According to an ML model of a learned potential, amorphous Si15As7S78 has a density of 1.9 g/cm3.

At the ML model of a learned potential level, amorphous Ge43Te36Se21 shows a density of 5.0 g/cm3.

According to an ML model of a learned potential, melt-quenched amorphous Te74Si19Sb7 has a density of 4.9 g/cm3.

According to an ML model of a learned potential, melt-quenched amorphous Ge34Sb32Te31Si3 has a density of 5.5 g/cm3.